At the ML-HSE06 level, Cd7Zn2Te4Se5 (space group R3, rhombohedral) shows an estimated band gap of 1.55 eV.
At the ML-HSE06 level, NbY6Sb4As4 (space group P-3m1, trigonal) shows an estimated band gap of 0.00 eV.
According to ML-HSE06, FeNb5Ta2 (space group Pbam, orthorhombic) has an estimated band gap of 0.00 eV.
According to ML-HSE06, BaRu2PdP (space group I4mm) has an estimated band gap of 0.00 eV.